Surrogate-model predictions

| Compound | Method | W<sub>sep</sub> [J/m^2] |
|---|---|---|
| tetragonal Nb<sub>5</sub>Te<sub>4</sub> (110) on tetragonal NbAs (001) | estimated r²SCAN+rVV10 | 2.5 |
| Fm-3m Ag(111) on I4/mcm Nb5Si3(100) | estimated r²SCAN+rVV10 | 2.6 |